# Predictions of a model fitted to DFT for possibly hypothetical materials (not first-principles results)

crystal	space group	system	functional	result
rubidium lanthanum neptunium sulfide (Rb$_3$La$_3$NpS$_8$)	P2	-	ML-r2SCAN+rVV10	hole effective mass m$_h$* 10 m0
C$_2$H$_{10}$MgN$_8$O$_4$	P2$_1$/c	-	ML-r2SCAN+rVV10	hole effective mass m$_h$* 7 m0
Ni$_3$VO$_4$(AsO$_4$)	C2/m	-	ML-r2SCAN+U	hole effective mass m$_h$* 4 m0
radium mercury selenide (Ra$_9$Hg$_2$Se$_9$)	Cmcm	carriers: holes	ML-HSE06 with spin-orbit coupling where it matters, averaged at 300 K, over all directions	average hole effective mass (HSE06) 1.4 m0
C$_{18}$H$_{10}$F$_2$N$_2$O	P$\bar{1}$	-	ML-r2SCAN+rVV10	hole effective mass m$_h$* 8 m0
thallium lead bismuth oxide (Tl$_2$PbBi$_2$O$_7$)	I4/mmm	-	ML-DFT (r2SCAN)	hole effective mass m$_h$* 1.1 m0
ScAsO$_3$	P6$_3$22	-	ML-r2SCAN+rVV10	hole effective mass m$_h$* 1.5 m0
Mg2Ge2As3P	P21/c	-	ML-DFT (r2SCAN)	hole effective mass m$_h$* 0.4 m0
CaAgTi(PO$_4$)$_3$	R3c	-	ML-DFT (r2SCAN)	hole effective mass m$_h$* 2.4 m0
YMgO(InO$_3$)	Pnma	-	ML-DFT (r2SCAN)	hole effective mass m$_h$* 2.3 m0
sodium lead cadmium fluoride (Na$_2$PbCdF$_8$)	P4$_1$2$_1$2	-	ML-DFT (r2SCAN)	hole effective mass m$_h$* 8 m0
aluminum vanadium oxide (AlVO$_4$)	P$\bar{1}$	-	ML-DFT (r2SCAN)	hole effective mass m$_h$* 6 m0
cesium neodymium tantalum oxide (CsNdTa$_2$O$_7$)	P2$_1$	-	ML-DFT (r2SCAN)	hole effective mass m$_h$* 5 m0
potassium lanthanum hafnium selenide (K$_2$La$_2$HfSe$_6$)	P1	-	ML-r2SCAN+rVV10	hole effective mass m$_h$* 1.1 m0
KRbNb$_2$Te$_2$O$_{12}$	P2$_1$	-	ML-DFT (r2SCAN)	hole effective mass m$_h$* 6 m0
Ce$_4$Tl$_3$InFe$_4$Cl$_{24}$	Pc	-	ML-r2SCAN+U+rVV10	hole effective mass m$_h$* 42 m0
In3O5	P-1	-	ML-DFT (r2SCAN)	hole effective mass m$_h$* 7 m0
green phase BaDy$_2$CuO$_5$	-	-	ML-DFT (r2SCAN)	hole effective mass m$_h$* 18 m0
beryllium cadmium selenide (BeCdSe$_2$)	Pmn2$_1$	-	ML-r2SCAN+rVV10	hole effective mass m$_h$* 0.6 m0
lithium holmium yttrium telluride (Li$_2$HoYTe$_4$)	P3m1	-	ML-r2SCAN+rVV10	hole effective mass m$_h$* 0.6 m0
Lu$_2$Mn$_3$Sb$_4$S$_{12}$	P$\bar{1}$	-	ML-DFT (r2SCAN)	hole effective mass m$_h$* 2.7 m0
potassium indium sulfide (KIn$_3$S$_5$)	C2/m	-	ML-DFT (r2SCAN)	hole effective mass m$_h$* 1.7 m0
Sb$_{14}$CrO$_{24}$	P1	-	ML-DFT (r2SCAN)	hole effective mass m$_h$* 28 m0
silver mercury gallium fluoride (AgHg$_2$GaF$_8$)	P2/m	-	ML-DFT (r2SCAN)	hole effective mass m$_h$* 8 m0